Rough figures, taken from calculations and perturbed at random.

With approximate hybrid DFT (HSE06), the metastable (0/-1) charge transition level below the CBM for the point defect H_i in CdTe is 0.33 eV.
Method: approximate hybrid DFT (HSE06); property: E(Ge site, 1st atomic layer of Si0.5Ge0.5) − E(main interface site); structure: Bi in place of Ge or Si at the interface of Si0.5Ge0.5 on Ge(001) (1.55×10¹⁴ per cm²) (remark: the alloy is an ordered stand-in); value: 0.0 eV.
What does approximate DFT (r2SCAN) give for the (+1/0) charge transition level above the VBM of a nearest-neighbor Mg_C–Vac_C pair in diamond (C)? -0.42 eV.
For F on O's site next to N on O's site in rhombohedral LaAlO3 (R-3c), the lowest energy found relative to the nearest-neighbour configuration for defects 5.37 Å apart in charge state 0 at the approximate DFT (r2SCAN) level of theory is about -0.14 eV.
The approximate r2SCAN (Ansatz, unrelaxed, k points: 3) result for the electron SBH shift of B substituting for Ge in the amorphous layer at the Ti0.50(Si,Ge)0.50/Si0.5Ge0.5 interface (site 3, coordinated by 4 Ti and 3 Si, wide sample 3) is about 0.0 eV.
Approximate r2SCAN+rVV10 with HSE06 band edges predicts the CBO (GeSe − Sr4P2O) for GeSe(100) on top of Sr4P2O(001) to be -0.70 eV.
As for a nearest-neighbor Al_Ga–Vac_Ga pair in β-Ga2O3 (C2/m, no. 12) (remark: the host may rearrange around Al_Ga–v_Ga(-2); Al_Ga–v_Ga can rearrange into a lower defect; the host may rearrange around v_Ga(-2); v_Ga can rearrange into a lower defect), the pair binding energy ((Al_Ga-Vac_Ga)^{-2} from Al_Ga^{0} + Vac_Ga^{-2}, isolated defects minus complex) with approximate hybrid DFT (HSE06) comes out at about -0.08 eV.
Density functional theory with approximate HSE06 with spin–orbit coupling puts the electron SBH shift for the As_Si defect coordinated to 3 Ge and 1 Si at site 1 in plane 2 of Si0.5Ge0.5/a-Ni0.50(Si,Ge)0.50 junction sample 4 at -0.4 eV.
The approximate r2SCAN (VASP, unrelaxed) E_seg (bulk → site) for substitutional P on Si site 4 of plane 3, with 4 Si nearest neighbors, in sample 14 of an amorphous Ti0.50Si0.50 contact to Si is -0.6 eV.
Note that the approximate DFT (r2SCAN) highest TS energy among impurity hops for migration of the Zn_Ir–Vac_Ir pair in Ir is 0.34 eV.
The short answer is that the approximate hybrid DFT (HSE06) (-1/-2) charge transition level below the CBM for a nearest-neighbor Zn_Si–C_i pair in Si (remark: Zn_Si–C_i can rearrange into a lower defect) is 0.33 eV.
With the approximate r2SCAN+rVV10 with HSE06 band edges functional, the Schottky barrier height for electrons for a TiSi2(021) (Cmcm)/cubic HfO2(110) Schottky contact (remark: this method failed a lab check: a barrier's change between two metals on one substrate) works out to about 1.9 eV.
Within approximate hybrid DFT (HSE06), the (-1/-2) charge transition level above the VBM for a nearest-neighbor O_i–O_i pair in low quartz (SiO2) comes to about 5.3 eV.
Note that the approximate hybrid DFT (HSE06) migration barrier in all three dimensions for Si migration by the vacancy mechanism in AlAs (F-43m, zinc-blende, on Al's site, paired with a vacancy of Al, charge -2) is about 2.05 eV.
